# Neural-network predictions for possibly hypothetical materials (not calculations)

BiPO4 (#11) by ML-HSE -> formation enthalpy -1.97 eV atom⁻¹
K2NaP (#63) by ML-HSE -> predicted VBM–CBM gap 1.15 eV
Cd3GeBr8 (#166) by ML-r²SCAN+rVV10 -> hole mass 1.96 m0
NiGe4 (P3121), (10-12) surface by ML-r²SCAN -> r²SCAN ΔE_ads(N) 0.67 eV
GaAs with an Y0.6Ga0.4O1.5 overlayer by ML-r²SCAN with hybrid band edges (remark: a learned potential made the glass; this method failed a lab check) -> ΔE_c (barrier for electrons) 1.25 eV
HfSn2O6 (#51), (101) face, from the bulk band edges by ML-r²SCAN -> E_vac − E_VBM 7.49 eV
In0.1875Al0.8125As/Al0.625Ga0.375As0.25Sb0.75 on InP(001) by ML-HSE06 + SOC (remark: this method failed a lab check) -> CBO (Al0.625Ga0.375As0.25Sb0.75 relative to In0.1875Al0.8125As) 0.26 eV
amorphous Ga0.59Al0.3Ge0.11O1.555 by ML-r²SCAN (remark: a learned potential made the glass) -> ε_s 10.2